Machine-learning estimates for known or invented materials (not simulated directly).

Calculations on LiHfMo2O6 in I4/mmm (at 300 K) with ML-r2SCAN+U yield an isotopically pure lattice thermal conductivity of 8.9 W/(m K). With ML-r²SCAN, we obtain for Ca4Cu3SnO9 in Pm-3n (remark: without LO-TO splitting) a top optical phonon of 666 cm⁻¹. With ML-HSE06, we obtain for substitutional Eu on the Y site (Eu_{Y}) in Y2Se3 (yttrium(III) selenide) in Fddd, no. 70 (remark: further charges may be stable) a transition level above valence band (0/-1) of 1.11 eV. With ML-r2SCAN, quasi-harmonic to first order, we obtain for Li6FBr8 in P1, no. 1 a mean linear thermal expansion at 300 K by r2SCAN of 34.8 10⁻⁶/K. Calculations on C3H4ON2S in P-1 with ML-r2SCAN+rVV10 yield an estimated band gap of 3.06 eV. With ML-r2SCAN+rVV10 with HSE06 band edges, we obtain for monolayer ZrSe2 on Rh(111) (remark: this method failed a lab check) an electron barrier of 0.41 eV. With an ML model of a dielectric-dependent hybrid with spin–orbit coupling, we obtain for SrZrO3/KSbO3 on BaTiO3(001) (remark: this method failed a lab check) an electron barrier from the first layer into the second of -4.04 eV. With ML-r²SCAN, we obtain for the (101) W3Si4 surface in I4/mmm, no. 139 a work function of 4.92 eV.